{"compound": "orthorhombic Ba₂CuHfSe₅", "space_group": "Cmc2₁, No. 36", "method": "ML-r2SCAN+rVV10", "colour CIELAB (L*)": 56}
{"compound": "tetragonal Ti₄RuBi₂", "space_group": "I4/mcm, No. 140", "method": "ML-r2SCAN", "colour CIELAB (L*)": 77}
{"compound": "orthorhombic Ba₂GaGeAs", "space_group": "Pmmn, No. 59", "method": "ML-r2SCAN+rVV10", "colour CIELAB (L*)": 66}
{"compound": "rhombohedral MgBiAu₂S₂", "space_group": "R3̄m, No. 166", "method": "ML-r2SCAN", "colour CIELAB (L*)": 68}
{"compound": "tetragonal VSiAs", "space_group": "P4/nmm, No. 129", "method": "ML-r2SCAN", "colour CIELAB (L*)": 78}
{"compound": "rhombohedral ZrScSbSe", "space_group": "R3m, No. 160", "method": "ML-r2SCAN+rVV10", "colour CIELAB (L*)": 72}
{"compound": "orthorhombic Ba₈Sr₄MgIn₁₄Rh₇", "space_group": "Cmcm, No. 63", "method": "ML-r2SCAN", "colour CIELAB (L*)": 76}
{"compound": "cubic ZrNb₄Zn₄Mo₄W", "space_group": "F4̄3m, No. 216", "method": "ML-r2SCAN", "colour CIELAB (L*)": 81}
{"compound": "hexagonal Sc₅Ni₉Al₇", "space_group": "P6̄, No. 174", "method": "ML-r2SCAN", "colour CIELAB (L*)": 78}
{"compound": "orthorhombic NbSc₂B₄", "space_group": "Immm, No. 71", "method": "ML-r2SCAN", "colour CIELAB (L*)": 73}
{"compound": "hexagonal Ca₂Pt₆Si₃", "space_group": "P6̄2m, No. 189", "method": "ML-r2SCAN", "colour CIELAB (L*)": 76}
{"compound": "rhombohedral La₄Mg₃Ta", "space_group": "R3̄m, No. 166", "method": "ML-r2SCAN", "colour CIELAB (L*)": 83}
{"compound": "tetragonal VTaMn", "space_group": "P4mm, No. 99", "method": "ML-r2SCAN", "colour CIELAB (L*)": 81}
{"compound": "Mg12Zr10In5", "space_group": "P-4m2", "method": "ML-r2SCAN", "colour CIELAB (L*)": 81}
{"compound": "monoclinic Sc₂NiGa₂", "space_group": "C2/m, No. 12", "method": "ML-r2SCAN", "colour CIELAB (L*)": 76}
{"compound": "monoclinic CaNaPtIn", "space_group": "P2₁/m, No. 11", "method": "ML-r2SCAN", "colour CIELAB (L*)": 79}
{"compound": "tetragonal Sr₂Mg₄Zn₃Cu", "space_group": "I4/m, No. 87", "method": "ML-r2SCAN", "colour CIELAB (L*)": 89}
{"compound": "triclinic SrPtAg", "space_group": "P1̄, No. 2", "method": "ML-r2SCAN", "colour CIELAB (L*)": 73}
{"compound": "WCu3Al2", "space_group": "P4/mmm", "method": "ML-r2SCAN", "colour CIELAB (L*)": 76}
{"compound": "tetragonal VIr₈", "space_group": "I4/mmm, No. 139", "method": "ML-r2SCAN", "colour CIELAB (L*)": 88}
{"compound": "cubic YMgAuPt", "space_group": "F4̄3m, No. 216", "method": "ML-r2SCAN", "colour CIELAB (L*)": 83}
{"compound": "cubic ThCu₄In", "space_group": "F4̄3m, No. 216", "method": "ML-r2SCAN", "colour CIELAB (L*)": 86}
{"compound": "rhombohedral Ca₂Pt₃In", "space_group": "R3̄m, No. 166", "method": "ML-r2SCAN", "colour CIELAB (L*)": 82}
{"compound": "tetragonal YbCr₂As₂", "space_group": "I4/mmm, No. 139", "method": "ML-r2SCAN", "colour CIELAB (L*)": 69}
{"compound": "monoclinic Al₃Bi₃Te₂N", "space_group": "C2/m, No. 12", "method": "ML-r2SCAN", "colour CIELAB (L*)": 72}
{"compound": "tetragonal SrCa₂Al₂", "space_group": "I4/mmm, No. 139", "method": "ML-r2SCAN", "colour CIELAB (L*)": 81}
{"compound": "orthorhombic Ba₂Sr₃Mg₃", "space_group": "Immm, No. 71", "method": "ML-r2SCAN", "colour CIELAB (L*)": 78}
{"compound": "tetragonal lanthanum pentanickel", "space_group": "I4/mmm, No. 139", "method": "ML-r2SCAN", "colour CIELAB (L*)": 82}
{"compound": "tetragonal SrEuSi₂Sn₂Rh₈", "space_group": "I4/mcm, No. 140", "method": "ML-r2SCAN", "colour CIELAB (L*)": 78}
{"compound": "orthorhombic BaAu₂InO₄", "space_group": "I222, No. 23", "method": "ML-r2SCAN+rVV10", "colour CIELAB (L*)": 44}
{"compound": "hexagonal YIr₃N₂O₂", "space_group": "P6₃/m, No. 176", "method": "ML-r2SCAN", "colour CIELAB (L*)": 68}
{"compound": "rhombohedral KLa₁₅Al₉Fe₉", "space_group": "R3̄m, No. 166", "method": "ML-r2SCAN", "colour CIELAB (L*)": 79}